Formula & Functional & Remark & Rigid work of separation [J/m²] \\
\hline
largely disordered LaW on amorphous ZrO2 & ML-DFT-r2SCAN & a learned potential made the glass & 4.1 \\
Ru$_{3}$Ag/a-ZrO$_{2}$ interface & ML-DFT-r2SCAN & a learned potential made the glass & 1.0 \\
AlMg/a-HfO$_{2}$ interface, with 4.5 O/nm² at the interface & ML-DFT-r2SCAN & a learned potential made the glass & 3.3 \\
crystalline Pd3Ir on amorphous HfO2 & ML-DFT-r2SCAN & a learned potential made the glass & 1.3 \\